Machine-learning estimates, not calculations

tetragonal Hf3Te2 (001) on a cubic ZnTe (100) substrate | estimated r2SCAN+rVV10 (remark: this method failed a lab check: work of separation) | interface separation energy 0.28 J m⁻²
tetragonal MnPd (001) on an orthorhombic SrZrO3 (101) substrate | estimated r2SCAN+rVV10 (remark: this method failed a lab check: work of separation) | interface separation energy 1.73 J m⁻²
hexagonal Re (0001) on a cubic ScPd3 (111) substrate | estimated r2SCAN+rVV10 | interface separation energy 4.5 J m⁻²
Pm-3m Ti3InN(100) on P213 CoSi(100) | estimated r2SCAN+rVV10 | interface separation energy 4.05 J m⁻²
matlockite-type CaHBr (001) on a hexagonal PbI2 (0001) substrate | estimated r2SCAN+rVV10 | interface separation energy 0.19 J m⁻²
orthorhombic Ir2Si (001) on a monoclinic TaTe2 (20-1) substrate | estimated r2SCAN+rVV10 | interface separation energy 1.06 J m⁻²
tetragonal Bi2O2Se (112) on a cubic AgBr (111) substrate | estimated r2SCAN+rVV10 | interface separation energy 0.71 J m⁻²
tetragonal Ta3B2 (110) on an α-Tl (10-11) substrate | estimated r2SCAN+rVV10 | interface separation energy 2.18 J m⁻²
cubic V3Ge (100) on a hexagonal YB2 (10-11) substrate | estimated r2SCAN+rVV10 | interface separation energy 3.82 J m⁻²
orthorhombic Cu2GeTe3 (010) on a rhombohedral SrNiF6 (11-20) substrate | estimated r2SCAN+rVV10 (remark: this method failed a lab check: work of separation) | interface separation energy 0.59 J m⁻²
cubic PrB6 (111) on a cubic Yb (111) substrate | estimated r2SCAN+rVV10 | interface separation energy 1.96 J m⁻²
orthorhombic Ta3S2 (010) on a tetragonal BiOF (001) substrate | estimated r2SCAN+rVV10 (remark: this method failed a lab check: work of separation) | interface separation energy 0.31 J m⁻²